Estimates, from a fitted model

For each compound: ML-estimated band gap [electronvolts]; ML-estimated fusion temperature [kelvins]
K₀.₆Rb₁.₄Te 2.76 1003
Hf₀.₀₇Ti₀.₉₃Se₂ 0.08 1406
La₀.₈Lu₀.₂VO₄ 3.38 1836
TeI₀.₂₅Br₀.₇₅ 1.27 538
Rb₆Ta₀.₈Na₃.₂S₂₅ (C2/c, monoclinic) 2.18 659
NaLaTe₂ 2.33 1447
CdIrS (P213) 0.88 1437
LiZn₁.₉₅Ca₀.₀₅GaO₄ 3.99 1805
Zn₀.₇₅Ca₀.₂₅S 3.55 1589
MnHgSnS₄ 1.56 1089
SnTe₀.₀₃S₀.₉₇ 1.08 1055
TeCu₀.₁₂Mo₁.₈₈Se₃ 1.23 1426
Fe₂Cr₂O₅ 2.30 2017
LuPdSn₀.₀₈Bi₀.₉₂ 0.07 1576
Li2MgS4Si 4.24 1281
RbTb₂CuTe₄ 1.11 1411
Zn3Al2S6 3.90 1430
CdTe₀.₂S₀.₈ 1.86 1499
Al₀.₀₈Ga₀.₉₂As 1.51 1394
Fe₀.₁₇ZrO₀.₀₈Se₁.₉₂ 0.46 1587
Sm₄InSbS₉ 2.05 1481
CsBa₂Ta₃O₁₀ 3.62 1884
Al0.496Ga0.124Cu0.675Ge0.365S2 2.42 1265
ZnBi₃F₁₁ 4.65 911
Cd₄As₃ 0.25 965
SrSnN₂ 1.83 1701
HB(SrN)₄ 2.28 1392
Cu₂RuO₅ 1.71 1049
Na₂TeBr₆ 2.29 737
KCu₃Sn₂O₆ (C2/c, monoclinic) 2.12 1386
Sr₃Gd₂P₂H₂O₁₂ 6.52 1623
InHg₄As₄.₄Br₁.₆ 1.31 756